Surrogate-model predictions

ML-HSE predicts that Sr$_{\mathrm{Hf}}$-B$_{\mathrm{Hf}}$ in monoclinic HfO$_2$ has an E$_b$ (energy cost of separating the pair) for B$_{\mathrm{Hf}}^{-1}$ + Sr$_{\mathrm{Hf}}^{0}$ → (B$_{\mathrm{Hf}}$-Sr$_{\mathrm{Hf}}$)$^{-1}$ of 2.15 eV.
ML-estimated r²SCAN gives diffusion of interstitial Cl in monoclinic ZrO$_2$ (triply positive) a migration barrier of 2.38 eV.
estimated HSE predicts that Lu$_{\mathrm{C}}$-B$_{\mathrm{C}}$ in 4H-SiC has an E$_b$ (energy cost of separating the pair) for B$_{\mathrm{C}}^{-1}$ + Lu$_{\mathrm{C}}^{+2}$ → (B$_{\mathrm{C}}$-Lu$_{\mathrm{C}}$)$^{+1}$ of 1.43 eV.
estimated HSE gives Sn$_{\mathrm{Ga}}$-Nb$_{\mathrm{Ga}}$ in GaN an E$_b$ (energy cost of separating the pair) for Nb$_{\mathrm{Ga}}^{+1}$ + Sn$_{\mathrm{Ga}}^{+1}$ → (Nb$_{\mathrm{Ga}}$-Sn$_{\mathrm{Ga}}$)$^{+2}$ of -0.36 eV.
estimated HSE gives diffusion of interstitial N in α-quartz GeO$_2$ (singly positive) a migration barrier of 1.6 eV.
ML-HSE predicts that Ta$_{\mathrm{B}}$-Li$_{\mathrm{B}}$ in h-BN [P6$_3$/mmc] (remark: shallow levels aren't counted) has a (+1/+2) thermodynamic transition level below the conduction band edge of 4.81 eV.
ML-predicted HSE predicts that Cr$_{\mathrm{i}}$-O$_{\mathrm{N}}$ in AlN (remark: shallow levels aren't counted) has a (+1/+2) thermodynamic transition level above the valence band edge of 2.84 eV.
ML-HSE predicts that Cr$_{\mathrm{i}}$-Co$_{\mathrm{i}}$ in InP has an E$_b$ (energy cost of separating the pair) for n-type limit, E$_F$ = E$_c$ of 0.4 eV.
estimated HSE predicts that C$_{\mathrm{i}}$-Sc$_{\mathrm{C}}$ in cubic C [Fd-3m] (remark: shallow levels aren't counted) has a (0/+1) thermodynamic transition level above the valence band edge of 1.73 eV.
surrogate HSE gives K$_{\mathrm{i}}$-C$_{\mathrm{Ga}}$ in monoclinic Ga$_2$O$_3$ (remark: shallow levels aren't counted) a (0/+2) thermodynamic transition level above the valence band edge of 3.9 eV.
ML-estimated HSE gives Li$_{\mathrm{Si}}$-As$_{\mathrm{N}}$ in β-Si$_3$N$_4$ an E$_b$ (energy cost of separating the pair) for As$_{\mathrm{N}}^{0}$ + Li$_{\mathrm{Si}}^{-3}$ → (As$_{\mathrm{N}}$-Li$_{\mathrm{Si}}$)$^{-3}$ of 0.59 eV.
ML-predicted HSE gives Sb$_{\mathrm{Zn}}$-C$_{\mathrm{Zn}}$ in ZnO an E$_b$ (energy cost of separating the pair) for E$_F$ = E$_v$ + E$_g$/2 of -0.45 eV.